ML-r2SCAN+rVV10 predicts that tetragonal BaTe3 (001) deposited on fcc Cu (100), lattice match 2 (remark: this method failed a lab check) has a work of separation of 1.55 J/m².
ML-r2SCAN gives silicon in palladium at 750 K a free energy of segregation to grain boundaries of -0.92 eV.
an ML model of a dielectric-dependent hybrid + SOC predicts that the junction between KTaxSb1−xO3 (x = 0.5) and SrSnO3, strained to SrTiO3 (001) (remark: this method failed a lab check) has an electron barrier from the first layer into the second of -0.78 eV.
ML-r2SCAN gives Pd6VY (P4/mmm, #123) a plasma frequency of 3.05 eV.
ML-HSE06 gives the (2 1 -1) face of F2N2O4Xe (P-1, #2) (from the bulk band edges) an ionization potential of 8.29 eV.
ML-RPBE gives the (3 1 1) face of BeCo6Ta (Fm-3m, #225) an adsorption energy of CO by RPBE of -1.89 eV.
ML-r2SCAN gives an amorphous SiO2/HfO2 stack with an oxide layer whose cations are 75% zirconium and 25% lithium (remark: a learned potential made the glass; this method failed a lab check; the HfO2 is largely crystalline) a threshold shift of -0.362 V.
ML-r2SCAN+rVV10 gives a neutral S vacancy in SrCaIn3S7 (I-4) (S-rich) a defect formation energy of -0.14 eV.
ML-r2SCAN+rVV10 predicts that amorphous Te69Ta31 oxide (remark: a learned potential made the glass) has a density of 6.17 g/cm³.
ML-r2SCAN with HSE06's shift gives amorphous Ta50Ge39Nb11 oxide (remark: a learned potential made the glass; this method failed a lab check) a predicted Tauc gap of 4.73 eV.
ML-r2SCAN predicts that a film of largely disordered MgRu on a-HfO2 (remark: a learned potential made the glass; this method failed a lab check) has an effective work function of 3.74 eV.
ML-r2SCAN predicts that the SrGe/GaP (100) interface has an interface energy of -0.10 J/m².